Output of a DFT surrogate (not simulated directly).

| Formula | Symmetry | Case | Method | Remark | Result |
|---|---|---|---|---|---|
| hexagonal Ni (nickel) | P6<sub>3</sub>/mmc | dilute-limit Ir incorporation | ML-r2SCAN meta-GGA | - | heat of solution from its element 0.10 eV |
| non-crystalline Ga<sub>20</sub>Se<sub>18</sub>S<sub>62</sub> | - | - | ML-r2SCAN+D3 | a learned potential made the glass | predicted gap without tail states 1.49 eV |
| non-crystalline Ga<sub>7</sub>Ge<sub>3</sub>Se<sub>20</sub>S<sub>70</sub> | - | - | ML-r2SCAN+rVV10 | a learned potential made the glass | density 2.72 g/cm³ |
| nickel(II) aluminate spinel | - | - | ML-r2SCAN0 | without LO-TO splitting | highest zone-center phonon 804 cm⁻¹ |
| cubic RhGa(100) surface | Pm-3m | - | an ML model of the study of adsorption in HSE06 (starting from r2SCAN's structures) | - | adsorption energy of N by HSE06 0.92 eV |
| LuRu–amorphous HfSiO<sub>4</sub> interface | - | - | ML-r2SCAN meta-GGA | a learned potential made the glass; this method failed a lab check | effective work function 3.83 eV |
| orthorhombic Ag<sub>3</sub>Te<sub>2</sub> | Ibam | - | ML-r2SCAN+rVV10 | - | bulk modulus 45.4 GPa |
| Ta<sub>4</sub>AlC<sub>3</sub> (0001) (P6<sub>3</sub>/mmc)/Pd<sub>3</sub>Sn (100) (Pm-3m) | - | - | ML-r2SCAN+rVV10 | this method failed a lab check | work of separation 4.87 J/m² |
| Ir<sub>2</sub>P (100) (Fm-3m)/Ba<sub>3</sub>W<sub>2</sub>O<sub>9</sub> (01-12) (R-3c) | - | - | ML-r2SCAN+rVV10 | this method failed a lab check | work of separation 1.03 J/m² |
| cubic MgHf(BO<sub>3</sub>)<sub>2</sub>(100) surface | Fd-3m | - | an ML model of the study of adsorption in HSE06+D4 (starting from r2SCAN's structures) | - | adsorption energy of OH by HSE06+D4 1.84 eV |
| GeAsSe (001) (Pnna)/LiF (100) (Fm-3m) interface | - | - | ML-r2SCAN+rVV10 with HSE06 band edges | - | valence offset (film less substrate) 3.53 eV |
| orthorhombic MgV<sub>2</sub>O<sub>6</sub> (magnesium metavanadate) | Pbcn | O-site N | ML-HSE06 hybrid DFT | further charges may be stable | transition level above valence band (+1/0) 1.52 eV |